Properties predicted by machine learning (not first-principles results):

monoclinic BiCrGeO5 (P21, no. 4) / ML-HSE / estimated Eg 3.6 eV
monoclinic copper cadmium gallium sulfide (CuCdGaS3) (Cm, no. 8) / ML-HSE06+D3 / estimated Eg 1.5 eV
NF3·3HF (P1) / ML-HSE / estimated Eg 9.0 eV
tetragonal AlSiSnP (P42mc, no. 105) / ML-HSE / estimated Eg 0.8 eV
orthorhombic ZrCoS3·2H2O (Pcca, no. 54) / ML-HSE / estimated Eg 2.7 eV
monoclinic bismuth lanthanum oxide (BiLaO3) (P21/c, no. 14) / ML-HSE / estimated Eg 3.7 eV
orthorhombic tin platinum sulfide (Sn7PtS16) (Pnma, no. 62) / ML-HSE / estimated Eg 1.8 eV
rhombohedral zinc lead selenide (ZnPbSe2) (R-3m, no. 166) / ML-HSE / estimated Eg 0.8 eV
monoclinic Gd2HfGa2SiO10 (C2/m, no. 12) / ML-HSE / estimated Eg 5.8 eV
rhombohedral calcium magnesium bromide (CaMg3Br8) (R-3m, no. 166) / ML-HSE / estimated Eg 5.4 eV
triclinic C7H16N6O3 (P-1, no. 2) / ML-HSE / estimated Eg 4.7 eV
orthorhombic Ta4BTe8 (Pbam, no. 55) / ML-HSE / estimated Eg 0.0 eV